# Approximate values from a learned model

Calculations on TaVW6 (space group Cmmm, #65) with ML-r²SCAN yield an interband imaginary permittivity ε″ at 0.75 eV of 32.4. With ML-r²SCAN, we obtain for Cu5Rh6Ga (space group Immm, #71) an interband imaginary permittivity ε″ at 0.75 eV of 63. Calculations on Sm3Y2ScAl2Fe (space group P-6m2) with ML-r²SCAN yield an interband imaginary permittivity ε″ at 0.75 eV of 44.1. With ML-r²SCAN, we obtain for Ni5Ga3Si2 (space group Cmcm, #63) an interband imaginary permittivity ε″ at 0.75 eV of 34.2. With ML-r²SCAN, we obtain for LaCo3Al7 (space group R-3c, #167) an interband imaginary permittivity ε″ at 0.75 eV of 32.5. With ML-r²SCAN, we obtain for BaSr3Si2Ni3Ge6Pd9 (space group Pmn2_1, #31) an interband imaginary permittivity ε″ at 0.75 eV of 40.8. Calculations on CaIrPdGa2 (space group P4/nmm, #129) with ML-r²SCAN yield an interband imaginary permittivity ε″ at 0.75 eV of 55. Calculations on LaRhAs (space group I4_1md, #109) with ML-r²SCAN yield an interband imaginary permittivity ε″ at 0.75 eV of 23.2. With ML-r²SCAN, we obtain for WIr6Al5 (space group Cmmm, #65) an interband imaginary permittivity ε″ at 0.75 eV of 22.9. With ML-r²SCAN, we obtain for Mn4Zn4In (space group I4/mmm, #139) an interband imaginary permittivity ε″ at 0.75 eV of 42.7. With ML-r²SCAN, we obtain for BaAu2AgIn (space group I4mm, #107) an interband imaginary permittivity ε″ at 0.75 eV of 43.9. With ML-r²SCAN, we obtain for Ba2LaMg2Zr3Si2 (space group Imma) an interband imaginary permittivity ε″ at 0.75 eV of 35.7. With ML-r²SCAN, we obtain for Mg3RuSi3 (space group P2, #3) an interband imaginary permittivity ε″ at 0.75 eV of 28.0. Calculations on Ca3Rh2Sn7 (space group Cmmm, #65) with ML-r²SCAN yield an interband imaginary permittivity ε″ at 0.75 eV of 45.4. With ML-r²SCAN, we obtain for ThNi2Si2 (space group I4/mmm, #139) an interband imaginary permittivity ε″ at 0.75 eV of 24.4. With ML-r²SCAN, we obtain for NdCo4Ta (space group P6/mmm, #191) an interband imaginary permittivity ε″ at 0.75 eV of 48.3.